Surrogate-model predictions

wurtzite-derived Zn2PN3 (100) grown on α-SeO2 (100) was studied in estimated r2SCAN+rVV10, where its work of separation equals 0.48 J/m².
cubic V3Sn (110) grown on face-centered cubic Al (111) was studied in estimated r2SCAN+rVV10, where its work of separation equals 4.6 J/m².
P63/mmc Ti2GaN(0001) on Fm-3m K2Te(111) was studied in estimated r2SCAN+rVV10 (remark: this method failed a lab check: work of separation), where its work of separation equals 1.02 J/m².
Within estimated r2SCAN+rVV10, monoclinic Ta2O5 (110) grown on cotunnite-type BaH2 (001) is found to have a work of separation of 1.56 J/m².
Within estimated r2SCAN+rVV10, orthorhombic ZrPtGe (001) grown on tetragonal W2B (001) is found to have a work of separation of 4.38 J/m².
TiO2-terminated BaTiO3 (001) covered by Mg (0001) was studied in estimated r2SCAN+rVV10 (remark: this method failed a lab check: a work of adhesion's change between two substrates), where its work of separation equals 1.61 J/m².
Within estimated r2SCAN+rVV10, I41/amd YSi2(103) on Pm-3m MgAg(100) is found to have a work of separation of 1.72 J/m².
Within estimated r2SCAN+rVV10, face-centered cubic Au (111) grown on cubic Fe (100) is found to have a work of separation of 3.06 J/m².
Within estimated r2SCAN+rVV10, P63/mcm Sc5Ge3(10-10) on R-3m NaErS2(10-14) (remark: this method failed a lab check: work of separation) is found to have a work of separation of 1.39 J/m².
β-Co (110) grown on cubic Ta3Al2C (110) was studied in estimated r2SCAN+rVV10, where its work of separation equals 4.22 J/m².
Within estimated r2SCAN+rVV10, orthorhombic ScGe2 (021) grown on hexagonal NiSb (10-11) is found to have a work of separation of 2.28 J/m².
hexagonal Ti2GaC (10-10) grown on hcp Er (0001) was studied in estimated r2SCAN+rVV10, where its work of separation equals 2.49 J/m².